# Predictions of a model fitted to DFT for possibly hypothetical materials (not simulated directly)

* Pm3̄m ScAl₃ (100)/R3̄m NaYS₂ (0001): ML-r2SCAN+rVV10 (remark: this method failed a lab check) interfacial work of separation 0.42 J/m^2
* P4̄3m Cu₃VS₄ (110)/P2₁/m TiS₃ (001): ML-r2SCAN+rVV10 (remark: this method failed a lab check) interfacial work of separation 0.54 J/m^2